Calculated results with some random noise added

Crystal	Space group	System	Functional	Remark	Result
ZnO	P63mc	Pt interstitial with charge 0, wurtzite	approximate r2SCAN	-	energy barrier for diffusion (excluding formation) (within the (0 0 1) plane) 1.14 eV
bixbyite Y2O3	-	Hf_i with charge +2	approximate HSE06	-	migration barrier (in all three dimensions) 2.09 eV
In0.5Ga0.5As, with In and Ga in alternate (001) planes (the real alloy is mostly random)	-	0 state of interstitial C atoms, unpaired electrons: 2	approximate HSE06	The search reached its limit of time before it had tried every likely hop, so a lower path is likelier than usual; In r2SCAN, with 0 unpaired electrons, a form that isn't compact lies up to 0.2 eV below the one that the barrier counts from; In r2SCAN, at the highest saddle, a mostly filled level lies 0.22 eV above the host's conduction edge, so with that method's gap the defect may not hold this charge there; In HSE06 the form with 0 unpaired electrons is 0.08 eV lower, and its own barrier is 0.68 eV	rate-limiting migration barrier (within the (0 0 1) plane) 0.99 eV
BN	-	Ru interstitial in the +1 charge state, zinc-blende, unpaired electrons: 1	approximate r2SCAN	-	rate-limiting migration barrier (in all three dimensions) 2.69 eV
WS2	P63/mmc	+1 state of K on interstitial sites, bulk 2H	approximate HSE06	r2SCAN's barrier changed by -0.36 eV from the smaller supercell to the larger, so it may not be converged in the cell's size	energy barrier for diffusion (excluding formation) (within the (0 0 1) plane) 1.53 eV
zinc-blende ZnTe	-	interstitially diffusing Cl with charge -1	approximate HSE06	-	migration energy (in all three dimensions) 1.14 eV
Ga2O3	C2/m	+3 state of interstitial In atoms, β-phase	approximate r2SCAN	In r2SCAN a form with the displaced host atom further from the guest, or the host further rearranged, lies up to 0.2 eV below the lowest compact form	migration barrier (along [0 1 0]) 1.46 eV
SiO2	P3221	Al atom at an interstitial site [+3], α-quartz	approximate HSE06	-	rate-limiting migration barrier (along [0 0 1]) 0.46 eV
zinc-blende InP	-	Ga(i) [+3]	approximate HSE06	-	migration barrier (in all three dimensions) 1.37 eV
NiSi2	-	Si-site Ge with an adjacent Si vacancy, fluorite-type	approximate r2SCAN	-	migration energy (in all three dimensions) 1.37 eV
CaF2	Fm-3m	Ti on interstitial sites with charge +2, fluorite-type, unpaired electrons: 2	approximate r2SCAN	-	migration barrier (in all three dimensions) 3.56 eV
Al2O3	C2/m	Cr migration by the interstitial mechanism, θ-phase, charge +3, unpaired electrons: 3	approximate r2SCAN	r2SCAN's barrier changed by +0.47 eV from the smaller supercell to the larger, so it may not be converged in the cell's size; In r2SCAN a form with the displaced host atom further from the guest, or the host further rearranged, lies up to 0.2 eV below the lowest compact form	long-range migration barrier (along [0 1 0]) 1.82 eV
Ni	Fm-3m	Cu hopping via vacancies, fcc, on Ni's site, paired with a vacancy of Ni	approximate r2SCAN	-	migration barrier (in all three dimensions) 0.67 eV
LiTaO3	-	+3 state of interstitially diffusing N, rhombohedral	approximate r2SCAN	-	migration barrier (within the (0 0 1) plane) 0.68 eV
BAs	F-43m	diffusing Ru interstitials carrying total charge 0, zinc-blende, unpaired electrons: 2	approximate HSE06	-	migration enthalpy (in all three dimensions) 1.85 eV
HfO2	P21/c	Sn migration by the interstitial mechanism, monoclinic, charge 0	approximate r2SCAN	-	diffusion barrier (along [1 0 1]) 2.31 eV
Ir	Fm-3m	vacancy-mediated Mg diffusion, fcc, on Ir's site, paired with a vacancy of Ir	approximate r2SCAN	-	migration barrier (in all three dimensions) 3.28 eV
Nb	Im-3m	hydrogen migration by the interstitial mechanism, bcc	approximate r2SCAN	-	activation energy for migration (in all three dimensions) 0.35 eV
MgO	-	C on interstitial sites [+4], rock-salt	approximate HSE06	-	migration barrier (in all three dimensions) 2.5 eV